The numbers that follow are not calculations or measurements: all are machine-learned estimates of what the specified method would give. Some random noise has been added.

ML-r²SCAN predicts the relaxed separation work (lower of the values for leaving the impurity on the film or on the substrate) for an overlayer of W(110) on SrMoO3(110) with S at a dose of 9.0e14 cm^-2 at the buried interface (remark: not checked against measurements) to be 0.36 J m⁻².
The table lists the ML-r²SCAN+rVV10 work of separation (relaxed, with the impurity staying on whichever surface gives the lower energy) for In(101)/Mo2C(111) with Al impurities at 1.1e15 cm⁻² between film and substrate (remark: this method has passed no lab check, and failed one on pairs that react) as 1.69 J m⁻².
The predicted relaxed work of separation (impurity left on the energetically preferred surface) for W(110) on TaN-terminated Ta2N(10-11) with C at 7.8 atoms per nm² trapped beneath the film (remark: not checked against measurements), using ML-r²SCAN, is 3.23 J m⁻².
Result for the RuAl(110)/SrHfO3(001) interface with 3.2 O atoms per square nanometre (remark: this method failed a lab check: a work of adhesion's change between two substrates), ML-r²SCAN+rVV10 level, relaxed work of separation: 1.3 J m⁻².
Modelling the Ag(111)/OsO2(101) junction incorporating N at an areal density of 7.2 nm^-2 (remark: not checked against measurements) with ML-r²SCAN, one finds that the work of separation (relaxed separated slabs minus the joined interface, per unit area, with the impurity on its preferred side) is about 0.5 J m⁻².
For the CoAl(110)/Mo-terminated Mo3Si(001) interface with N at an areal density of 8.4 nm^-2 (remark: not checked against measurements), ML-r²SCAN gives the relaxed work of separation (cost per unit area of detaching the film, with the impurity on the more favourable face) as 2.5 J m⁻².
We consider a layer of Ir(111) on a substrate of ZnO(10-10) with an amount of B equivalent to 0.25 ML sandwiched between them (remark: not checked against measurements), for which the ML-r²SCAN relaxed work of separation (impurity left on the energetically preferred surface) is about 2.60 J m⁻².
